ML estimates (not first-principles results)

Compound; Symmetry; Method; Estimated E_gap [eV]
Sc₃PdGa₅; No. 189; ML-DFT-r2SCAN; 0.00
Zr2MoCa2; P4/mbm; ML-DFT-r2SCAN; 0.00
Y₂Zn₁₇; No. 166; ML-DFT-r2SCAN; 0.00
In₃IrSe₆; No. 82; ML-TASK; 1.25